Estimated by a model fitted to DFT

Diffusion of interstitial tungsten in Si (q = +1) was studied in surrogate DFT-r2SCAN, where its migration barrier equals 2.06 eV.